Every entry in this file is a machine-learned estimate of what the listed functional would return, not a calculated or measured result. Some random noise has been added.

The value we adopt for the surrogate DFT-r2SCAN bulk-to-interface segregation energy of interstitial Cr sitting between the BeAu film and the Si(111) surface (remark: an idealized interface) is about -2.03 eV.
We consider substitutional Se placed at the TiGe₂-on-Ge(111) interface (remark: an idealized interface), for which the surrogate DFT-r2SCAN segregation energy is -2.9 eV.
With surrogate DFT-r2SCAN, the segregation energy (final minus initial energy as the dopant leaves the semiconductor interior for the best interface site) for one Ag atom in an interstitial position at the interface of NbC on Si(001) (remark: an idealized interface) is -1.9 eV.
Note on In on a host lattice site in the interfacial region of Zr₅Ge₃/Si(110) (remark: an idealized interface): interface segregation energy (referenced to the dopant inside the semiconductor, negative if the best interface site attracts it) with surrogate DFT-r2SCAN is about -1.51 eV.
For a system consisting of the B interstitial placed at the Ni₃Ge-on-Ge(001) interface (remark: an idealized interface), the surrogate DFT-r2SCAN dopant segregation energy (best interface site relative to the semiconductor interior, negative if the interface is preferred) is -3.3 eV.
The surrogate DFT-r2SCAN number for the bulk-to-interface transfer energy (dopant energy at the best interface site minus that in the semiconductor) of C occupying one Si site at the interface that SiGe(001) forms with Er (remark: an idealized interface) is about -1.3 eV.
The surrogate DFT-r2SCAN prediction for the segregation energy per dopant atom of the Cu_i defect located at the Si(110)/Pd (fcc) boundary (remark: an idealized interface) is -1.0 eV.
Note on an extra Cr atom between lattice sites at the junction of YTe and Si(111) (remark: an idealized interface): interfacial segregation energy (energy at the preferred interface site, taking the semiconductor interior as zero) with surrogate DFT-r2SCAN is -0.5 eV.
Result for the Cu_i defect at the Ge(001) face beneath a layer of Mo₃Si (A15) (remark: an idealized interface), surrogate DFT-r2SCAN level, interfacial segregation energy (energy at the preferred interface site, taking the semiconductor interior as zero): -1.95 eV.
The minimum segregation energy (interface minus semiconductor interior, at the most favourable site) obtained with surrogate DFT-r2SCAN for an interstitial Pt atom placed at the a-Y₀.₉Hf₀.₁O₁.₅₅-on-SiGe₃(001) interface (remark: an idealized interface; a learned potential made the glass) is -0.3 eV.
Estimated segregation energy (dopant energy at the best interface site minus that inside the semiconductor) for As at a site normally held by Si where a-Y₀.₈Al₀.₂O₁.₅ meets Si(001) (remark: an idealized interface; a learned potential made the glass) (surrogate DFT-r2SCAN): -0.6 eV.
Going by surrogate DFT-r2SCAN, the best-site segregation energy (interface minus semiconductor interior) for Au at an interstitial site at the Si(001) face beneath a layer of a-SnO₂ (remark: an idealized interface; a learned potential made the glass) should be -1.3 eV.
Surrogate DFT-r2SCAN | P substituting for Ge in the interfacial region of HfSi₂/Ge(110) (remark: an idealized interface) | segregation energy | -1.21 eV
The surrogate DFT-r2SCAN functional places the best-site segregation energy (interface minus semiconductor interior) for substitutional C at the junction of ScSi (CrB type) and SiGe(001) (remark: an idealized interface) at -1.2 eV.
The surrogate DFT-r2SCAN number for the segregation energy (energy change on moving the dopant from inside the semiconductor to its most stable interface site) of the Ag interstitial in the interfacial region of ZrGe/Ge(001) (remark: an idealized interface) is -1.61 eV.
[surrogate DFT-r2SCAN] The segregation energy (best interface site versus semiconductor bulk, negative values favour pile-up) for interstitial Sc at the buried interface of CaAl₂ (relaxed from COD 1010450)-covered Si(111) (remark: an idealized interface) is -0.5 eV.
